Surrogate-model predictions (not simulated directly).

| formula | method | remark | result |
|---|---|---|---|
| amorphous Si₀.₇₉Sc₀.₂₁O₁.₀₄₈N₀.₅₆₄ | ML-r2SCAN | a learned potential made the glass | predicted band gap including tail states 3.16 eV |
| amorphous Sr₀.₅₈Si₀.₄₂O₀.₉₄₇N₀.₃₁₆ | ML-HSE06 | a learned potential made the glass | predicted band gap including tail states 3.55 eV |
| amorphous 31.7Al₂O₃·59.2SiO₂·9.2Y₂O₃ | ML-r2SCAN | a learned potential made the glass | predicted band gap including tail states 4.53 eV |
| amorphous Al67Pt23Y10 oxide | ML-r2SCAN | a learned potential made the glass | predicted band gap including tail states 3.37 eV |
| amorphous Si63Al27Y10 oxynitride with 26% N | ML-r2SCAN | a learned potential made the glass | predicted band gap including tail states 3.67 eV |
| amorphous 35.1Al₂O₃·48.6MgO·16.2SiO₂ | ML-HSE06 | a learned potential made the glass | predicted band gap including tail states 4.99 eV |
| amorphous 24.6Sc₂O₃·16.2Al₂O₃·31SrO·28.2SiO₂ | ML-HSE06 | a learned potential made the glass | predicted band gap including tail states 5.35 eV |
| amorphous Sb81Al11Sc8 oxynitride with 40% N | ML-HSE06 | a learned potential made the glass | predicted band gap including tail states 2.59 eV |
| amorphous Y53S42Sc5 oxynitride with 12% N | ML-r2SCAN | a learned potential made the glass | predicted band gap including tail states 3.67 eV |
| amorphous 43.1Ta₂O₅·29.3Al₂O₃·27.6SiO₂ | ML-r2SCAN | a learned potential made the glass | predicted band gap including tail states 3.74 eV |
| amorphous As₄₅S₅₅ | ML-r2SCAN+D3 | a learned potential made the glass | predicted gap without tail states 2.02 eV |
| amorphous 70.1SiO₂·16.9Ta₂O₅·13La₂O₃ | ML-r2SCAN | a learned potential made the glass | predicted band gap including tail states 4.09 eV |
| amorphous Ga₇Sb₁₄Se₂₂S₅₇ | ML-HSE06 | a learned potential made the glass | predicted gap without tail states 1.83 eV |
| amorphous S87Ti13 oxynitride with 35% N | ML-r2SCAN | a learned potential made the glass | predicted band gap including tail states 1.88 eV |
| amorphous Si₀.₆₉Sc₀.₁₅Mg₀.₁₆O₀.₉₂N₀.₅₆₄ | ML-r2SCAN | a learned potential made the glass | predicted band gap including tail states 3.14 eV |
| amorphous 44.9Al₂O₃·50.7SiO₂·4.3SrO | ML-r2SCAN | a learned potential made the glass | predicted band gap including tail states 4.39 eV |
| amorphous 55.4SiO₂·18.9Sc₂O₃·16.2Y₂O₃·9.5MgO | ML-r2SCAN | a learned potential made the glass | predicted band gap including tail states 4.43 eV |
| amorphous Se oxynitride with 27% N | ML-r2SCAN | a learned potential made the glass | predicted band gap including tail states 2.29 eV |
| amorphous Ge₂₂Si₁₆As₁₈Sb₅Te₃₉ | ML-r2SCAN+D3 | a learned potential made the glass | predicted gap without tail states 1.13 eV |
| amorphous As38Sb16S46 | ML-HSE06 | a learned potential made the glass | predicted gap without tail states 2.19 eV |
| amorphous Ti₀.₃₉Sc₀.₃₁Si₀.₃O₁.₂₃N₀.₄₁ | ML-r2SCAN | a learned potential made the glass | predicted band gap including tail states 2.32 eV |
| amorphous As₂₇Se₂₉S₄₄ | ML-HSE06 | a learned potential made the glass | predicted gap without tail states 2.49 eV |
| amorphous 48.2TiO₂·47.1SiO₂·4.7Al₂O₃ | ML-HSE06 | a learned potential made the glass | predicted band gap including tail states 4.36 eV |
| amorphous 64.9SiO₂·27La₂O₃·8.1Al₂O₃ | ML-r2SCAN | a learned potential made the glass | predicted band gap including tail states 4.52 eV |